Rough figures, taken from calculations and perturbed at random.

As for vacancy-mediated N diffusion on the O sublattice in ZrSiO4 (#141, zircon-type, 1+ charge state) (remark: In r2SCAN a form with the empty site further from the guest, or the host further rearranged, lies up to 0.5 eV below the lowest compact form; The r2SCAN search in 96 sites also met a path whose top is at only about 1.8 eV), the maximum saddle-point energy of jumps in which the solute moves with approximate HSE06 hybrid DFT comes out at 2.19 eV.
For the valence band offset (first layer relative to the second layer) of a Si1−xGex (x = 0.71875)/Si heterostructure grown on Si0.28125Ge0.71875(001), approximate HSE06 + SOC yields 0.3 eV.
The approximate r²SCAN with HSE06 band edges functional places the n-type Schottky barrier height for the Ti3SiC2/InGaAs2(001) interface (remark: this method failed a lab check: a barrier's change between two contacts on one III–V crystal; this method failed a lab check: a barrier's change between two nitrides or other such compounds on Si or Ge) at -0.30 eV.
The E_seg,min that approximate r2SCAN meta-GGA assigns to Si solute in W at 900 K is about -2.02 eV.
The approximate PBE0 functional places the (+6/+4) thermodynamic transition level above the valence band edge for the Ga–N complex (Ga(Zr)–N(O)) in monoclinic ZrO2 (#14) (remark: Ga_Zr–N_O(+6) may not be converged) at about 0.98 eV.
The approximate HSE06 + SOC functional places the valence band offset (first layer relative to the second layer) for In0.125Al0.875As0.5625P0.4375/In0.625Al0.375P on GaAs(001) at 0.0 eV.
The approximate r2SCAN meta-GGA number for the impurity segregation energy (interface minus bulk In0.5Ga0.5P) of Fe replacing Ga or In at the interface of In0.5Ga0.5P grown on GaAs(001) (1.56×10¹⁴ cm⁻²) is 0.00 eV.
In approximate HSE06 hybrid DFT, the metastable (0/-1) thermodynamic transition level above the valence band edge associated with O on P's site next to Zn on Ga's site in zinc-blende GaP (F-43m) is 2.24 eV.
The approximate r2SCAN meta-GGA number for the dopant energy in bulk In0.25Ga0.75As relative to bulk GaAs of Cd replacing Ga or In at the interface of In0.25Ga0.75As grown on GaAs(001) (1.56×10¹⁴ cm⁻²) is about -0.4 eV.
In the case of Ga on Hf's site next to Mg on Hf's site in HfZrO4 (Pc, an ordered alloy) (remark: the host may rearrange around Ga_Hf–Mg_Hf(-1)), the (-1/-3) thermodynamic transition level above the valence band edge from approximate HSE06 hybrid DFT is 1.78 eV.
Our approximate LDA (Quantum ESPRESSO, on a learned potential's structure) estimate of the segregation energy normalised per defect for the Ir Σ5(310) GB with B and C interstitials at sites 1 and 2, respectively is -1.68 eV.
With exchange and correlation described by approximate r²SCAN+rVV10 with HSE06 band edges, the n-type Schottky barrier height for R-3m Y2C(10-14) on R-3c ScBO3(10-14) (remark: this method failed a lab check: a barrier's change between two metals on one substrate) is 1.13 eV.
Entry for Se substituting for Ge in atomic layer 1 of the interface between amorphous Ti0.50Ge0.50 and Ge (site 3, coordinated by 2 Ti and 3 Ge, sample 1): approximate r²SCAN (VASP, relaxed) electron barrier height shift = about -0.13 eV.
Density functional theory with approximate r2SCAN meta-GGA puts the free energy of grain boundary segregation for Co solute in Ta at 750 K at -1.18 eV.
We consider Tl incorporated on Ge or Si sites at the boundary between the Si0.5Ge0.5 layer and the underlying Si(001) (1.69×10¹⁴ cm⁻²) (remark: the alloy is an ordered stand-in), for which the approximate r2SCAN meta-GGA energy at the Ge site in the second atomic layer of Si0.5Ge0.5 relative to the main interface site is about 0.02 eV.
Approximate r²SCAN with HSE06 band edges puts the n-type Schottky barrier height for Lu on AlGaSb2(001) (remark: this method failed a lab check: a barrier's change between two contacts on one III–V crystal; this method failed a lab check: a barrier's change between two nitrides or other such compounds on Si or Ge) at 0.17 eV.
